AlAs/In0.125Al0.875As0.5Sb0.5 on InP(001) was studied in ML-HSE06+SOC (remark: this method failed a lab check), where its CBO (second layer − the first layer) equals 0.36 eV.
monolayer WS$_2$/NiSi$_2$(110) was studied in ML-r2SCAN+rVV10, where its unrelaxed work of separation W$_{sep}$ equals 0.36 J m⁻².
Within ML-DFT (r2SCAN), ScNb$_3$Fe$_8$(11$\bar{2}$0) (space group R3m) is found to have a work function of 4.06 eV.
the interface of β-Al$_{0.25}$In$_{0.25}$Ga$_{1.5}$O$_3$ with β-(Al$_x$Ga$_{1-x}$)$_2$O$_3$ (x = 0.375) on β-Ga$_2$O$_3$(010) was studied in an ML model of a dielectric-dependent hybrid+SOC (remark: this method failed a lab check), where its VBO (first layer − the second layer) equals -0.01 eV.